compound; space group; system; theory; remark; result
amorphous 51SiO₂–49SnO₂ (mol%); -; -; ML-r2SCAN+rVV10; a learned potential made the glass; modulus of elasticity in tension 78 GPa
Ca3TeS2; P-3m1; interstitial Te; ML-r2SCAN with HSE06 band edges; further charges may be stable; E(+1/0) - E_VBM 0.27 eV
R32 Ga₇Te₁₀(011̄2)/Fd3̄m Si(110) interface; -; -; ML-r2SCAN+rVV10; this method failed a lab check; W_sep 1.24 J/m2
GaSnBi; R3m; -; ML-r²SCAN; -; G-modulus 17.0 GPa
As1 P3; Pm; -; ML-vdW-DF3-opt2; -; E_f 0.04 eV atom⁻¹
Cu1 Hf1 O8 Ta2; P2; -; ML-HSE06; -; static dielectric constant ε_0 25.3
monolayer phosphorene/HfN(100) interface; -; -; ML-r2SCAN+rVV10 with HSE06 band edges; this method failed a lab check; n-type barrier height 0.20 eV
Mg3Au4Ga; P4/mmm; -; ML-r2SCAN, quasi-harmonic to first order; -; direction-averaged linear expansion coefficient α_L(300 K) computed with the r2SCAN functional 20.8 ppm/°C
amorphous Sn68Zn24Zr8 oxide; -; -; ML-r2SCAN+rVV10; a learned potential made the glass; volumetric mass density 6.33 g/cm3
amorphous Hf59Ta25Cu16 oxide; -; -; ML-r2SCAN with HSE06's shift; "a learned potential made the glass; this method failed a lab check"; estimated Tauc gap 4.51 eV
Ba0.5Sr0.5HfO3/SrSn0.25Ti0.75O3 on SrTiO3(001); -; -; an ML model of a dielectric-dependent hybrid + SOC; this method failed a lab check; E_c(second layer) - E_c(first layer) -1.79 eV
VMnCo4Ga2; R-3m; -; ML-r²SCAN; -; G-modulus 104 GPa